Estimated by a model fitted to DFT

[ML-HSE06] bixbyite Sc2O3, -1 state of Ta_Sc–V_Sc pair: long-range migration barrier = 3.48 eV
[ML-r2SCAN] CaF2, +1 state of K_int, fluorite-type: diffusion barrier = 2.05 eV